CdMn₂O₈ (P3̄, no. 147)
functional: ML-HSE06 hybrid DFT
predicted electronic band gap: 2.96 eV